Estimates, from a fitted model

Table. ML-estimated longitudinal velocity [km s⁻¹].
NaCl-type cerium monoxide = 5.5
Cu2Sn0.4Si0.6S3 = 5.2
YSbPt$_{0.9}$Pd$_{0.1}$ = 4.44
Eu2ZnAs2 = 3.81
cubic LuNi$_{0.9}$Co$_{0.1}$Sb (#216) = 4.46
Cs$_3$Sc$_2$F$_9$ = 3.51
InGeS$_3$ = 3.76
Zn2SnSiP4 = 5.9